At the ML-r²SCAN level, the (0 1 0) face of Y<sub>3</sub>Ti<sub>4</sub>Zn<sub>5</sub>Si<sub>3</sub>Ag<sub>3</sub> (Cmcm, No. 63) shows a H<sub>2</sub>O adsorption energy (r2SCAN) of -0.75 eV.
At the ML-r2SCAN+rVV10 with HSE06 band edges level, Fm-3m RbI(100) on C2/c Y2SiO5(20-1) shows a valence band offset ΔE<sub>v</sub> (positive if lower in Y<sub>2</sub>SiO<sub>5</sub>) of 0.89 eV.
At the ML-r2SCAN+rVV10 with HSE06 band edges level, Fm-3m Ag(110) on Pnma SrSnO3(010), fit 3 (remark: this method failed a lab check) shows an electron injection barrier of 0.75 eV.
According to ML-r2SCAN+rVV10, the (2 1 1) face of Ta<sub>3</sub>Ir<sub>8</sub>Al<sub>3</sub>Sn<sub>2</sub> (Pm-3m, No. 221) has a surface formation energy of 1.74 J m⁻².
According to ML-r2SCAN+rVV10 with HSE06 band edges, Cr(110)/LaPO<sub>4</sub>(001) has an electron injection barrier of 2.77 eV.
At the ML-r2SCAN+rVV10 level, Mn<sub>3</sub>H<sub>9</sub>SBr<sub>2</sub>Cl<sub>2</sub>O<sub>3</sub> (P2<sub>1</sub>, No. 4) shows an effective mass (holes) of 7.1 m0.
At the ML-HSE06 level, Li<sub>7</sub>NbO<sub>6</sub> (R3, No. 146) shows an ε(0) of 14.1.
At the ML-r²SCAN level, the (1 0 2) face of LuV<sub>7</sub>SO<sub>8</sub> (Pmm2, No. 25) shows a ΔE_H* (r2SCAN) of -0.70 eV.
According to ML-r2SCAN+rVV10 with HSE06 band edges, monolayer ZrS2 on Ta(110) (remark: this method failed a lab check) has an electron injection barrier of 0.66 eV.
According to ML-r2SCAN+rVV10, the (01-18) surface of CdAlBiTe (R3m) has a surface formation energy of 0.49 J m⁻².
According to ML-r²SCAN, BeTa<sub>3</sub>S<sub>6</sub> (P6<sub>3</sub>22, No. 182) has a shear modulus of elasticity of 67 GPa.
According to ML-r²SCAN, the (0001) surface of CsCrTe2 (R3m) has a surface formation energy of 0.33 J m⁻².